formula  symmetry  case  method  remark  result
ZnWN2  P63/mmc  Li on Zn's site  ML-DD-RSH-CAM  further charges may be stable  transition level above valence band (0/-1) 0.0 eV
ScPt/SiGe(110) metal-semiconductor junction  -  -  ML-r2SCAN  -  interface energy 0.5 J/m²
triclinic GaC3H7S2  P-1, #2  -  ML-r2SCAN+rVV10  -  hole mass 4 m_e
triclinic InPd5Si  P-1, #2  neutral Si-site vacancy, Si-rich  ML-r2SCAN  -  formation energy 3.2 eV